amorphous Sb63Sr37 oxynitride with 14% N; an ML model of a learned potential; density 4.68 g/cm3
melt-quenched amorphous Al20As5Sb4S71; an ML model of a learned potential; density 2.45 g/cm3